Estimates from a network trained on simulations (not calculations):

Crystal, Space group, Theory, Modulus of elasticity in shear [GPa]
AgCl6K5, #99, ML-r2SCAN+rVV10, 10
O10P2Sb2Zn, #14, ML-r2SCAN+U, 36